| formula | symmetry | theory | largest effective transverse piezoelectric coefficient of a clamped film [C m⁻²] |
|---|---|---|---|
| LiHSO3 | P2_12_12_1 | ML-DFT-r2SCAN | 0.102 |
| Al2SiS | I-42d | ML-DFT-r2SCAN | 0.200 |
| RhAl3Sb2Se2 | P-4m2 | ML-DFT-r2SCAN | 0.114 |
| SiP7Ir7S8 | R3 | ML-DFT-r2SCAN | 0.134 |
| CuAl3S2Se2 | P-4m2 | ML-DFT-r2SCAN | 0.053 |
| SbSeO4 | Cc | ML-DFT-r2SCAN | 1.46 |
| Sr6As4P | P1 | ML-r2SCAN+rVV10 and r2SCAN | 0.238 |
| Tb3TaO7 | C2221 | ML-DFT-r2SCAN | 0.276 |
| Zr2Pt2GaBi | I-42d | ML-DFT-r2SCAN | 0.090 |
| AgCu2BO4 | I-42m | ML-DFT-r2SCAN | 0.37 |
| LaTiSbO6 | P312 | ML-DFT-r2SCAN | 0.347 |
| MgCrTi(PO4)3 | R3c | ML-r2SCAN+U and HSE06 | 0.087 |
| AgHSeO3 | P2_12_12_1 | ML-DFT-r2SCAN | 0.190 |
| AcTeO4 | C2 | ML-DFT-r2SCAN | 1.15 |
| Cd3BeS8 | R3 | ML-DFT-r2SCAN | 0.55 |
| Mg2TeS | Cm | ML-DFT-r2SCAN | 0.257 |